Crystal  Space group  Functional  Interband contribution to ε_2 at 1.5 eV
PdRhYZn  F-43m  ML-r²SCAN  18
La2SnAs4  P-4m2  ML-r2SCAN+rVV10  10